Estimated by a model fitted to DFT

* P63/mmc Pt2Si3(0001) on I4/mmm In(110): ML-r²SCAN+rVV10 work of separation 1.95 J m⁻²
* film of delafossite PtCoO₂(01-12) on hexagonal molybdenum ditelluride (0001): ML-r²SCAN+rVV10 (remark: this method failed a lab check: work of separation) work of separation 0.75 J m⁻²
* Pm-3m TbMg(110) on P63/mmc Be(0001): ML-r²SCAN+rVV10 work of separation 2.15 J m⁻²
* Pm-3m LaSn3(111) on Cmc21 Ag2GeS3(010): ML-r²SCAN+rVV10 (remark: this method failed a lab check: work of separation) work of separation 1.03 J m⁻²
* film of L12 HfIr₃(110) on rhombohedral lanthanum aluminate (11-20): ML-r²SCAN+rVV10 (remark: this method failed a lab check: work of separation) work of separation 2.31 J m⁻²
* P63/mmc Ti2AlC(0001) on P42/nmc HfO2(001): ML-r²SCAN+rVV10 (remark: this method failed a lab check: work of separation) work of separation 2.86 J m⁻²
* P63/mmc Cd(0001) on I41/a BaMoO4(101): ML-r²SCAN+rVV10 (remark: this method failed a lab check: work of separation) work of separation 0.44 J m⁻²
* film of monoclinic copper germanium sulfide (010) on monoclinic zirconium triselenide (001): ML-r²SCAN+rVV10 work of separation 0.39 J m⁻²
* film of hexagonal Ti₂InN(0001) on zinc-blende beryllium telluride (110): ML-r²SCAN+rVV10 (remark: this method failed a lab check: work of separation) work of separation 2.2 J m⁻²
* film of tetragonal Ta₂Ni(101) on orthorhombic AlGaN₂(010) [wurtzite (10-10)]: ML-r²SCAN+rVV10 (remark: this method failed a lab check: work of separation) work of separation 3.15 J m⁻²
* film of CsCl-type HoHg(111) on hexagonal titanium monoselenide (10-10): ML-r²SCAN+rVV10 work of separation 1.75 J m⁻²
* film of stannite Cu₂CdSnTe₄(001) on tetragonal barium titanate (100): ML-r²SCAN+rVV10 work of separation 0.54 J m⁻²
* film of tetragonal Rb₂HgO₂(001) on tetragonal barium titanate (110): ML-r²SCAN+rVV10 work of separation 0.34 J m⁻²
* film of NaTl-type LiGa(110) on monoclinic zirconium trisulfide (001): ML-r²SCAN+rVV10 (remark: this method failed a lab check: work of separation) work of separation 1 J m⁻²
* film of monoclinic molybdenum dioxide (010) on cubic gallium arsenide (110): ML-r²SCAN+rVV10 (remark: this method failed a lab check: work of separation) work of separation 0.69 J m⁻²
* P6/mmm MgB2(10-11) on P6/mmm TaB2(0001): ML-r²SCAN+rVV10 work of separation 4.14 J m⁻²